Estimates, from a fitted model

Columns: ML-estimated high-frequency dielectric constant; ML-estimated linear thermal expansion coefficient [10⁻⁶/K]
Co2F9Hf3N3: 3.11 9.5
Ga2H6O12S3: 2.76 19.2
Cr12Hg3K2S10Se12: 8.5 10.6
Rb2Ni3MoSe6: 7.4 23.0
CoIn2O4: 4.09 8.5
BrCl7Dy2Rb2: 2.83 27.2
CsGe3: 12.6 22.6
Fe0.51Cu0.49Cr2S4: 11.4 9.7
CaCe2Ga4S12Si: 5.3 11.0
Cu3O12P4Sr (space group Im-3): 2.81 11.2
ErO8SnY3: 3.74 8.9
AlCuTe1.4Se0.6: 7.2 8.5
EuO3Y: 4.04 7.8
Cl17Os2Rb3Zn3: 3.15 26.1
BaSn2F6 (space group P-1): 3.00 22.2
Y0.4Yb0.6F3: 2.31 12.7
palladium(I) chloride: 6.9 24.6
F4Ge0.01Sn0.99: 2.26 14.9
Ca2MgO6Te (space group Fm-3m): 3.37 10.2
Ba3F10Mn2: 2.25 18.8
Rb6Hf2Se7: 3.69 26.5
Pb0.46Sn0.54O: 7.1 17.2
GeZn2: 17.8 17.3
TmMn2Si2SbO10: 3.24 7.4